These calculated values have been blurred a little, so none is exact

Calculations on Y on Hf's site next to Zr on Hf's site in HfO2 (space group Pca21) with approximate HSE06 yield a binding energy associated with Y_Hf(0) + Zr_Hf(0) → Y_Hf–Zr_Hf(0) of -0.08 eV.